# Machine-learning estimates for materials that may not exist (not calculations)

Q: What does ML-DFT-r2SCAN give for Mn$_{3}$Ga$_{5}$SiAsRu$_{7}$ (space group P2$_{1}$/m)?
A: The elastic constant (C44) is 88.0 GPa.

Q: What does ML-DFT-r2SCAN give for HfZnAsN (space group P63/mmc)?
A: The electronic polarisability is 12.4 Å³ per formula unit.